Surrogate-model predictions

* zinc-blende ZnSe [F-43m], Sn on Zn's site next to interstitial C: ML-predicted HSE06 hybrid DFT (remark: shallow levels aren't counted) (+/0) thermodynamic transition level above the valence band edge 1.65 eV